Estimates, from a fitted model

Columns: ML-estimated volume per atom [Å³]; ML-estimated highest zone-centre phonon frequency [meV]; ML-estimated thermal conductivity κ [W/m·K]; ML-estimated Debye temperature θ_D [K]; ML-estimated isotropic shear modulus [GPa]
CuH6C2N2O4 9.5 431 1.99 346 12
Hg2Cr2Rb2O9 17.6 114 1.07 206 13
V3Sm3O14 14.2 113 5.7 397 44
Cs3AsS3O 33 88.7 0.56 137 6.6
Sr0.94Mn0.33Te1.67O6 13.4 97.0 2.13 356 45
YRbO2 17.0 58.5 4.14 400 53
MgH7C3AsO7 10.4 358 1.64 354 13
EuMnBr4 31 24.3 0.99 152 10
Ga3Si9W13 14.2 57.1 13.4 410 120
P-62c CeTeO3F 15.1 91.0 1.50 313 36
Zn0.39Mg0.61Ga2O4 10.3 91.2 8.2 579 90
Al2TiBr2O4 16.8 113 4.02 367 32
Sr0.475Ca0.025La0.45Gd0.05FeO3 (R-3c, rhombohedral) 11.8 80.1 4.98 476 78
IrTb3Rb9F22 18.8 63.9 0.96 233 16
ZnTi 15.6 32.1 30.5 382 52
Fe2H13Sr6NCl2O11 12.0 348 1.44 349 22
Ti3Te2In (I4132, cubic) 21 34.0 1.94 265 41
GaSnSb6Mo 25 29.0 1.76 252 38
SrSe2 28 29.6 1.75 232 23
Al3GdCa4Te10 32 41.4 0.72 192 16
SrLu2Ge3O10 13.5 112 2.43 391 48
RhRu2Sn 14.9 26.9 29.0 329 100
GaMgF6 11.8 77.8 8.7 451 40
NiW2La2Sr2O12 12.7 106 2.02 388 63